AlRb<sub>3</sub>Se<sub>3</sub> (aluminum rubidium selenide) has a room-temperature ML-estimated forbidden gap of 2.9 electron volts.
K<sub>4</sub>Hg<sub>3</sub>Sb<sub>2</sub>P<sub>8</sub>S<sub>20</sub> features an ML-estimated band gap of 2.49 eV.